Rough figures, taken from calculations and perturbed at random.

With approximate r2SCAN+rVV10 with HSE06 band edges, the conduction-band edge of MgF₂ above that of Nb₂O₅ for MgF₂ (110) on Nb₂O₅ (100) is 3.5 eV.
Modelling F-43m ScPdSb(110) on Imma Zn2SnO4(100) [spinel (110)] with approximate r2SCAN+rVV10 with HSE06 band edges, one finds that the conduction-band edge of ScPdSb above that of Zn₂SnO₄ is -0.27 eV.
The approximate DFT-HSE06 E(1−/3−) - E_VBM for In_Sn-V_Sn in romarchite (SnO) is about 0.2 eV.
The predicted E(3+/2+) - E_VBM for Ga_Si-S_O in low quartz (SiO₂) (remark: Ga_Si–S_O(+3) has rearranged away from the named sites; Ga_Si–S_O(+3) may not be converged), using approximate PBE0, is 1.13 eV.
Question: For F_O-Zr_Hf in monoclinic HfO₂ (#14), what is the E_CBM - E(0/1−) in approximate DFT-HSE06? Answer: about 0.15 eV.
Approximate DFT-HSE06 segregation energy from bulk GaN for interfacial N-site Se in the Al₀.₂₅Ga₀.₇₅N/GaN(0001) heterostructure (2.85×10¹⁴ per cm²): 0.02 eV.
Going by approximate DFT-HSE06, the E_CBM - E(2+/1+) for Se_Si-Niᵢ in Si should be 0.84 eV.
